Machine-learning estimates, not calculations

## R-3m MoB2(10-14) on Cmcm Pd3S(111)
ML-predicted r2SCAN+rVV10 results
work of separation: 3.25 J/m^2

## Fe(111) [Im-3m]/Co(110) [Fm-3m] interface
ML-predicted r2SCAN+rVV10 results
work of separation: 5.35 J/m^2

## I4/mmm WSi2(101) on P-3m1 HfS2(0001)
ML-predicted r2SCAN+rVV10 results
remark: this method failed a lab check: work of separation
work of separation: 0.44 J/m^2

## Ni3Se2(10-11) [R32]/RbAgO(110) [I4/mmm] interface
ML-predicted r2SCAN+rVV10 results
remark: this method failed a lab check: work of separation
work of separation: 0.4 J/m^2

## Os(0001) [P6_3/mmc]/SrMg2Sb2(10-11) [P-3m1] interface
ML-predicted r2SCAN+rVV10 results
remark: this method failed a lab check: work of separation
work of separation: 1.59 J/m^2

## PtAl(110) [P2_13]/Mo3Al2C(110) [P4_132] interface
ML-predicted r2SCAN+rVV10 results
work of separation: 4.16 J/m^2

## TmMg(110) [Pm-3m]/Ti5Te4(110) [I4/m] interface
ML-predicted r2SCAN+rVV10 results
work of separation: 1.55 J/m^2

## Ca(110) [Fm-3m]/Pr2O3(0001) [P-3m1] interface
ML-predicted r2SCAN+rVV10 results
remark: this method failed a lab check: work of separation
work of separation: 0.98 J/m^2

## SrZrO3(001) [Pnma]/LaOF(100) [P4/nmm] interface
ML-predicted r2SCAN+rVV10 results
work of separation: 1.43 J/m^2

## Pbcn MgNb2O6(100) on Fddd Ag2SO4(001)
ML-predicted r2SCAN+rVV10 results
work of separation: 1.02 J/m^2

## GaSb(111)A [F-43m]/RbLaS2(0001) [R-3m] interface
ML-predicted r2SCAN+rVV10 results
work of separation: 0.21 J/m^2

## Fm-3m Cs2PbCl6(111) on Fm-3m Rb2O(111)
ML-predicted r2SCAN+rVV10 results
work of separation: 0.84 J/m^2

## YbHg(110) [Pm-3m]/V3Sb(100) [Pm-3n] interface
ML-predicted r2SCAN+rVV10 results
work of separation: 2.21 J/m^2

## ZrTe2(0001) [P-3m1]/CdS(0001)A [P6_3mc] interface
ML-predicted r2SCAN+rVV10 results
remark: this method failed a lab check: work of separation
work of separation: 0.42 J/m^2

## YIr2(110) [Fd-3m]/BiVO4(010) [Pbcn] interface
ML-predicted r2SCAN+rVV10 results
remark: this method failed a lab check: work of separation
work of separation: 2.33 J/m^2

## P63/mmc Cr2AlC(10-10) on P6/mmm HfB2(0001)
ML-predicted r2SCAN+rVV10 results
work of separation: 3.39 J/m^2